CdNi$_{5}$Se (space group P4/mmm, #123) | ML-r2SCAN meta-GGA | plasma energy ħω_p: 2.46 eV
Sm$_{3}$In$_{4}$B$_{6}$Ir$_{2}$ (space group Fmmm, #69) | ML-r2SCAN, from the Fermi surface | mean intraband plasma frequency: 2.88 eV